Wherever a method is named below, the value is a machine-learned estimate of what it would give, not a calculation or measurement. Some random noise has been added.

The short answer is that the ML-estimated DFT-HSE06 vacancy-dopant cluster binding energy (amount by which the neutral cluster lies below all its isolated neutral parts) for a complex of one vacancy and two Ga and one Bi on adjoining lattice sites in diamond-cubic Ge (Fd-3m) is about 2.86 eV.
For a system consisting of Cu on Ge's site next to La on Ge's site in zinc-blende SiGe (F-43m, an ordered alloy), the ML-estimated DFT-HSE06 pairing energy (neutral pair from neutral constituents, energy released on pairing) is about 1.8 eV.
Based on ML-estimated DFT-HSE06, the pairing energy (isolated defects minus complex) for neutral pair from neutral constituents for the Fe-Zr pair (Fe_Ge–Zr_i) in germanium is estimated at 2.1 eV.
If ML-estimated DFT-HSE06 is used for the Se–Ti complex (Se_Si–Ti_Si) in diamond cubic elemental silicon (Fd-3m, No. 227), the resulting pairing energy (isolated defects minus complex) for neutral pair from neutral constituents is 1.8 eV.
ML-estimated DFT-HSE06 puts the trapping energy (energy released when the neutral cluster binds one more neutral interstitial) for a vacant site bordered by three Te in substitutional positions in diamond-cubic Ge (Fd-3m) with the S_i defect attached at 1.3 eV.
ML-estimated DFT-HSE06 neutral-interstitial binding energy for the defect in diamond cubic Si (Fd-3m, no. 227) made by adding interstitial C to the N3V cluster: 1.0 eV.
For reference, the ML-estimated DFT-HSE06 interstitial-to-cluster binding energy for an extra Nb atom between lattice sites added to a dopant-vacancy complex of composition C3V in elemental silicon (Si) (remark: all defects neutral) is about 4.48 eV.
Within the ML-estimated DFT-HSE06 approximation, the total complex binding energy (summed formation energies of the neutral constituents minus that of the neutral cluster) for a vacancy decorated with one Be and three Sb on adjacent substitutional sites in diamond cubic Si (Fd-3m) takes the value 6.52 eV.
Using ML-estimated DFT-HSE06, we find that the binding energy of the complex (neutral pair from neutral constituents, energy cost of separating the pair) for a substitutional Sc atom neighboring the Al interstitial (Sc_Si–Al_i) in Si is about 2.46 eV.
Here the stepwise interstitial binding energy for diamond-cubic Ge (Fd-3m) containing an interstitial Mn atom attached to the vacancy-dopant cluster As4V (remark: all defects neutral) is given by ML-estimated DFT-HSE06 as 2.5 eV.
Going by ML-estimated DFT-HSE06, the pairing energy (isolated defects minus complex) for neutral pair from neutral constituents for Mn_i-Y_Si in Si should be 2.18 eV.
